ML estimates for real and hypothetical materials:

According to ML-r2SCAN+rVV10, hexagonal LiTa$_{4}$Se$_{8}$ in P6$_{3}$/mmc, No. 194 has a plasma frequency ω$_{p}$ of 1.88 eV.